Estimates, from a fitted model

For each compound: ML-estimated atomic volume [Å³]; ML-estimated formation enthalpy [eV/atom]; ML-estimated rigidity modulus [GPa]
BiB10Os2 9.46, -0.12, 156
K4Cd2Si3O10 14.96, -2.49, 30.2
Ag8As6Ge 19.66, 0.03, 22.2
BaSc0.96Rh0.04S2F 21.3, -2.84, 38.1
K5NO5 18.79, -1.33, 9.9
Br5AuO3NF 22.8, -0.23, 5.6
SnNb5NI3Br2F2 23.8, -1.17, 21.1
GeH12C4S2F4 10.85, -0.60, 4.11